Machine-learning estimates, not calculations

ML-HSE06 gives substitutional beryllium on the yttrium site next to substitutional hafnium on the yttrium site in bixbyite O₃Y₂ (remark: shallow levels aren't counted) a (-1/0) defect level above the top of the valence band of 5.24 eV.
ML-HSE06 gives Mg on Al's site next to interstitial Ni in θ-Al2O3 [C2/m] (remark: shallow levels aren't counted) a (0/+1) defect level above the top of the valence band of 2.83 eV.
ML-HSE06 gives B on N's site next to Ga on B's site in h-BN [P63/mmc] (remark: shallow levels aren't counted) a (+1/+2) defect level above the top of the valence band of 0.93 eV.
ML-HSE06 gives a manganese interstitial defect next to a vanadium interstitial defect in Ge (remark: shallow levels aren't counted) a (0/+1) defect level above the top of the valence band of 0.48 eV.
ML-predicted HSE06 gives Mg on Ga's site next to O on P's site in zinc-blende GaP [F-43m] (remark: shallow levels aren't counted) a (-2/-1) defect level above the top of the valence band of 1.9 eV.
estimated HSE06 gives substitutional beryllium on the germanium site next to an oxygen interstitial in hexagonal GeO₂ (remark: shallow levels aren't counted) a (+1/+2) defect level above the top of the valence band of 0.48 eV.
surrogate HSE06 predicts that a substitutional silver atom next to an iron interstitial defect in Si (remark: shallow levels aren't counted) has a (0/+1) defect level above the top of the valence band of 0.53 eV.
ML-estimated HSE06 predicts that substitutional calcium on the hafnium site next to substitutional iodine on the oxygen site in monoclinic HfO₂ [P2₁/c, no. 14] (remark: shallow levels aren't counted) has a (-3/-1) defect level above the top of the valence band of 5.43 eV.